Estimates, from a fitted model

For each compound: ML-estimated elastic stiffness constant C12 [GPa]; ML-estimated Vickers hardness [GPa]; ML-estimated bulk modulus K [GPa]; ML-estimated thermal conductivity [W m⁻¹ K⁻¹]; ML-estimated melting temperature T_m [kelvin]
Mn0.9977Ni0.0023 is 59, 5.9, 130, 6.2, 1452
ZnPbCl6 (R-3) is 12.2, 1.0, 20, 0.71, 486
K0.6Na1.4TeBr6 is 11.3, 0.63, 15, 0.413, 724
MnBe2Zn9Fe3 is 76, 4.6, 110, 14.4, 1113
YNi2B2Al is 102, 12, 160, 24.8, 1740
CrNiPt is 150, 2.9, 210, 27.4, 1712
CeCl4O12 is 12.1, 1.6, 20, 1.91, 423
NbVW (Im-3m) is 173, 4.8, 230, 54, 2485
Pt0.74Rh0.26 is 231, 0.79, 270, 61, 1900
TmCu7.1H4.9 is 75, 3.8, 100, 26.2, 1065
Na2Al0.95Er0.05F5 is 27.3, 1.9, 45, 2.98, 1069
Mg0.51Cu3.49 is 103, 2.9, 120, 232, 1263
Mn0.3V0.7 is 112, 6.0, 180, 27.5, 1792
LiFeF4 is 48.1, 2.6, 61, 3.87, 961
WZn2 is 107, 5.7, 170, 20.1, 1531
YbTe2 is 24.8, 1.6, 53, 7.6, 1507